Compound; Theory; Remark; Formation energy [eV/atom]
amorphous As24Ge26Se40Te10; ML-r2SCAN+rVV10; a learned potential made the glass; -0.1
a-Zn₀.₆₁Sn₀.₂₉W₀.₁O₁.₄₉; ML-r2SCAN+rVV10; a learned potential made the glass; -1.7
a-Al₀.₅H₀.₃₇B₀.₁₃ (1.324 g/cc); ML-r2SCAN+rVV10; a learned potential made the glass; 0.0
a-Hf₀.₆₆Si₀.₂₉Zr₀.₀₅Ox; ML-r2SCAN+rVV10; a learned potential made the glass; -3.5